Surrogate-model predictions

[ML-r²SCAN+rVV10] amorphous Al64Li36 oxide (remark: a learned potential made the glass): formation energy per atom = -2.99 eV per atom
[ML-HSE06] WTlBr6 [C2/c]: predicted VBM–CBM gap = 0.85 eV
[ML-r²SCAN with HSE06 band edges] ordered Mg0.25Hg0.25Zn0.5S [I-42m], Ge_Zn (remark: further charges may be stable): transition level ε(+1/0) measured from the VBM = 1.63 eV
[ML-HSE06] Mo12ReTaSc10O49 [R3m]: predicted VBM–CBM gap = 1.37 eV